Calculated results with some random noise added

According to approximate HSE06, Ca on Zr's site next to La on Zr's site in monoclinic ZrO2 (P21/c) (remark: the host may rearrange around Ca_Zr–La_Zr(0); the host may rearrange around Ca_Zr(0)) has a binding energy (positive if they attract) (between neutral defects) of 0.77 eV.

At the approximate HSE06 level, Hf on Al's site next to interstitial H in alpha-Al2O3 (R-3c) shows a transition level above valence band (+2/0) of 3.88 eV.

At the approximate HSE06 level, C on S's site next to Cl on S's site in 2H-MoS2 (P63/mmc) shows a binding energy (positive if they attract) (Fermi level at mid-gap) of 0.97 eV.

According to approximate HSE06, a N–Y defect pair ($\mathrm{N_{O}}$–$\mathrm{Y_{Ge}}$) in alpha-quartz germania (P3$_{1}$21) (remark: N_O–Y_Ge can rearrange into a lower defect; Y_Ge can rearrange into a lower defect) has a binding energy (positive if they attract) (N_O(-1) + Y_Ge(-1) → N_O–Y_Ge(-2)) of -0.62 eV.

At the approximate HSE06 level, an Al–N defect pair ($\mathrm{Al_{Sc}}$–$\mathrm{N_{O}}$) in cubic scandia (Ia$\bar{3}$) shows a binding energy (positive if they attract) (Al_Sc(0) + N_O(0) → Al_Sc–N_O(0)) of 0.27 eV.

At the approximate r2SCAN level, Si migration by the vacancy mechanism in GaSb (F-43m) (zinc-blende, on Ga's site, paired with a vacancy of Ga, charge -2) shows a migration barrier (in all three dimensions) of 2.17 eV.

At the approximate HSE06 level, a Hf–Li defect pair ($\mathrm{Hf_{Al}}$–$\mathrm{Li_{Al}}$) in wurtzite aluminum nitride (P6$_{3}$mc) shows a binding energy (positive if they attract) (Hf_Al(+1) + Li_Al(0) → Hf_Al–Li_Al(+1)) of 0.48 eV.

At the approximate r2SCAN level, interstitial Sb diffusion in MgO (magnesia) (Fm$\bar{3}$m) (rock-salt, q=+5) (remark: 1 of the search's elastic bands or relaxations gave no result, which could hide a lower path; In r2SCAN another form that isn't compact lies up to 0.5 eV below the one that the barrier counts from) shows a migration barrier (in all three dimensions) of 3.86 eV.